Learned estimates of DFT results for real and hypothetical materials (not simulated directly)

* ZrMnV19Si3W3 [R-3m]: ML-r²SCAN product of electrical resistivity ρ and carrier mean free path λ 19.0 ×10⁻¹⁶ Ω m²
* Li2HgSnTeS3 [Cm]: ML-r2SCAN+rVV10 E$_{CB2}$ − E$_{CB1}$ 1.70 eV
* LiS2 [P21/c]: ML-r²SCAN m$_h$* along c 0.97 m0
* BaYCuSe3 [Cmcm], at 300 K: ML-r2SCAN+rVV10 four-phonon scattering as a percentage of all scattering of heat-carrying phonons 11.2
* Ni$_3$(AsO$_4$)$_2$ (31-1) [P2$_1$/c], from the bulk band edges: ML-HSE conduction band minimum below the vacuum level 4.30 eV
* Ta$_3$Ni$_4$In$_2$Si$_2$ [P-3m1]: ML-r²SCAN B/G 2.30
* Ga$_4$GeO$_8$ [C2/m], neutral vacant Ge site, μ_Ge at the Ge-rich limit: ML-r²SCAN unrelaxed defect formation energy 12.6 eV
* TiZrCu$_2$Ga$_4$ [P4mm]: ML-r²SCAN stiffness coefficient c$_{33}$ 185 GPa
* Al$_4$RhIr [I422]: ML-r²SCAN stiffness coefficient c$_{33}$ 286 GPa
* Rb$_2$GaBr$_5$ [I4mm]: ML-r2SCAN+rVV10 effective hole mass parallel to the ab plane 1.71 m0
* C12H16N2O6Te2 [P21/c]: ML-r2SCAN+rVV10 E$_{CB2}$ − E$_{CB1}$ 0.00 eV
* RbNaCaZn$_4$As$_4$ [P-3m1]: ML-r2SCAN shifted to the HSE06 gap optical birefringence (λ → ∞) 0.31
* Sr$_2$PdAl$_7$ [P4mm]: ML-r²SCAN highest plasma frequency ω$_p$ in any direction 4.83 eV
* C3H7KGe8O4 [P-1]: ML-r2SCAN+rVV10 shifted to the HSE06 gap refractive index at 589 nm 2.18
* Cu$_2$Hf$_3$O$_8$ [C2/m]: ML-HSE refractive index (RI) 2.01
* RuInBa [F-43m]: ML-r²SCAN density of states at the Fermi level 0.87 per eV per atom
* Ba$_2$SiOS$_3$ [Cmcm]: ML-r²SCAN calculated density 3.98 g/cc
* Cs2Te3RuO12 [R-3m]: ML-r2SCAN shifted to the HSE06 gap theoretical maximum power conversion efficiency of a 0.5 μm thick solar cell from direct absorption 10.9 %
* SnNa$_2$GeS$_4$ [C2]: ML-r²SCAN Poisson's ratio 0.271
* K$_2$NiO$_2$ [P2$_1$/c]: ML-r²SCAN electron DOS mass m$_{de}$ 18.4 m0
* Co$_2$Ag$_5$Ir$_3$S$_{10}$ [I4$_1$/acd]: ML-r2SCAN+rVV10 N(E$_F$) with SOC 0.289 per eV per atom
* Sr$_2$CuNi$_{12}$Pt$_6$ [Immm]: ML-r²SCAN stiffness coefficient c$_{11}$ 248 GPa
* Pd$_2$TaAl [P4/mmm]: ML-r²SCAN calculated density 11.7 g/cc
* Ta4Fe5Si36Sn4Mo17Rh3 [Pmn21]: ML-r²SCAN calculated density 7.52 g/cc